Rough figures, taken from calculations and perturbed at random.

Evaluating the lowest energy found at a separation of 5.35 Å relative to the nearest-neighbor pair (charge state -2) for substitutional Ge on the Y site complexed with an Y-site vacancy in cubic Y2O3 with approximate r²SCAN gives 0.7 eV.
Next is Ta on Zr's site next to a vacancy of O in monoclinic ZrO2 (P21/c), where approximate r²SCAN puts the lowest energy found at a separation of 4.57 Å relative to the nearest-neighbor pair (charge state +3) at -0.25 eV.
Question: For substitutional Nb on the Mo site complexed with substitutional O on the S site in 2H-MoS2, what is the lowest energy found at a separation of 3.98 Å relative to the nearest-neighbor pair (charge state -1) in approximate r²SCAN? Answer: about 0.00 eV.
If you need the lowest energy found at a separation of 3.73 Å relative to the nearest-neighbor pair (charge state +3) for substitutional In on the Ga site complexed with a N-site vacancy in wurtzite GaN (P6_3mc, #186), approximate r²SCAN gives 0.34 eV.
The lowest energy found at a separation of 3.76 Å relative to the nearest-neighbor pair (charge state +1) for B on Si's site next to a vacancy of O in Si2N2O (Cmc21), according to approximate r²SCAN, is 2.9 eV.
For the lowest energy found at a separation of 4.4 Å relative to the nearest-neighbor pair (charge state -3) of substitutional Al on the Zr site complexed with substitutional C on the O site in monoclinic ZrO2, approximate r²SCAN yields -0.3 eV.
What does approximate r²SCAN give for the lowest energy found at a separation of 4.44 Å relative to the nearest-neighbor pair (charge state +1) of substitutional F on the S site complexed with a S-site vacancy in 2H-MoS2 (P6_3/mmc, #194) (remark: F_S–v_S(+1) has its parts in two layers)? 0.0 eV.
